Values estimated by a neural network:

formula; space group; case; functional; result
tetragonal Cs2HgGeTe4; I-42m; (1 1 0)-oriented surface; an ML model of the study of adsorption in HSE06+D4 (starting from r2SCAN's structures); adsorption energy ΔE_H calculated with HSE06+D4 0.79 eV
orthorhombic V6SiAu4; Cmcm; (1 3 0)-oriented surface; ML-r²SCAN; meta-GGA (r2SCAN) adsorption energy for *H -0.89 eV
SmMn2GaC2; P63/mmc; (0001) surface; ML-RPBE; N adsorption energy (RPBE) -0.72 eV
SnHo2FeS5; I4/mcm; (112) surface; ML-RPBE; RPBE adsorption energy of CO -0.61 eV
tetragonal Y2MoO6; P4_2/mnm; (1 1 0)-oriented surface; an ML model of the study of adsorption in HSE06+D4 (starting from r2SCAN's structures); E_ads of CO (HSE06+D4) -0.57 eV
trigonal NaMn3Se6; P-3m1; (01-12)-oriented surface; ML-r²SCAN; meta-GGA (r2SCAN) adsorption energy for *H -0.02 eV
monoclinic C10H9BrO3; P2_1; (0 0 1)-oriented surface; an ML model of the study of adsorption in HSE06+D4 (starting from r2SCAN's structures); adsorption energy ΔE_F calculated with HSE06+D4 0.98 eV
cubic Ni7Ir; Fm-3m; (1 1 0)-oriented surface; ML-BEEF-vdW, on RPBE's structures; adsorption energy ΔE_O calculated with the BEEF-vdW functional -0.20 eV
tetragonal HoOBr; P4_2/mnm; (1 0 0)-oriented surface; an ML model of the study of adsorption in HSE06+D4 (starting from r2SCAN+rVV10's structures); E_ads of CO (HSE06+D4) -0.31 eV
tetragonal Ni2PdRuPt2; P-42_1m; (1 0 0)-oriented surface; ML-RPBE; RPBE adsorption energy of CO -1.59 eV
MgAg6Sb; P4/mmm; (111) surface; ML-r²SCAN; meta-GGA (r2SCAN) adsorption energy for *O 0.62 eV
YPt3Si2; C2/m; (31-2) surface; an ML model of the study of adsorption in HSE06 (starting from r2SCAN+rVV10's structures); E_ads of CO (HSE06) -1.25 eV
tetragonal BaCo2As2; I4/mmm; (0 0 1)-oriented surface; ML-RPBE; O adsorption energy (RPBE) -0.50 eV
triclinic Ra2Sm4Ga4Pd2O15; P-1; (0 1 0)-oriented surface; ML-RPBE; S adsorption energy (RPBE) -0.13 eV
trigonal Sc2TiN3; P-3m1; (10-12)-oriented surface; ML-r²SCAN; *CO adsorption energy ΔE from r2SCAN -0.78 eV
monoclinic LaMg4Mn2Fe10Rh; Cm; (1 5 2)-oriented surface; ML-r²SCAN; meta-GGA (r2SCAN) adsorption energy for *S -3.02 eV